Rough figures, taken from calculations and perturbed at random

Task: estimate the approximate HSE06 result for gallium on the aluminum site next to hafnium in place of one aluminum atom in α-Al2O3 (R-3c).
Answer: binding energy of the complex formed via Ga_Al(0) + Hf_Al(+1) → Ga_Al–Hf_Al(+1) 0.33 eV

Task: estimate the approximate HSE06 result for tin on the hafnium site paired with strontium substituting for hafnium in monoclinic HfO2 (P21/c) (remark: some electrons of Sn_Hf–Sr_Hf(-4) may be the host's own).
Answer: binding energy of the complex formed via Sn_Hf(-2) + Sr_Hf(-2) → Sn_Hf–Sr_Hf(-4) -0.92 eV

Q: What does approximate HSE06 give for a Ca atom occupying an Al site paired with a N vacancy in wurtzite AlN?
A: The binding energy in the neutral charge state is 4.72 eV.

Q: What does approximate HSE06 give for the Hf_Ga-O_i pair in β-Ga2O3?
A: The complex binding energy, Hf_Ga(+1) + O_i(-2) → Hf_Ga–O_i(-1) is 2.48 eV.

Task: estimate the approximate HSE06 result for a nearest-neighbor pair of a Sn atom occupying a Si site and Se at a Si site in Si-I.
Answer: pair binding energy at total charge +1 0.31 eV

Task: estimate the approximate HSE06 result for Si substituting for Hf in the first coordination shell of substitutional Si on the Hf site in Hf0.5Zr0.5O2 in hafnia's polar orthorhombic form, with Hf and Zr in alternate (001) planes.
Answer: binding energy (positive if they attract) (Si_Hf(0) + Si_Hf(0) → Si_Hf–Si_Hf(0)) 0.72 eV

Task: estimate the approximate HSE06 result for the F_C-Ti_Si pair in 4H-SiC.
Answer: binding energy of the pair in charge state -1 2.33 eV

Task: estimate the approximate HSE06 result for Mn in place of one Ga atom paired with a Ga_i interstitial in wurtzite GaN (remark: Mn_Ga–Ga_i(+2) has rearranged away from the named sites).
Answer: binding energy (positive if they attract) (Mn_Ga(-1) + Ga_i(+3) → Mn_Ga–Ga_i(+2)) 3.94 eV

Q: What does approximate HSE06 give for Li at a site normally held by Mg as a nearest neighbour of Ga occupying one Mg site in rock-salt MgO?
A: The binding energy (positive if they attract) (Ga_Mg(+1) + Li_Mg(-1) → Ga_Mg–Li_Mg(0)) is 0.77 eV.

Task: estimate the approximate HSE06 result for a vacancy on the O sublattice adjacent to Hf at a site normally held by Zr in monoclinic ZrO2.
Answer: binding energy with the Fermi level at the host's own trapped hole's level 0.05 eV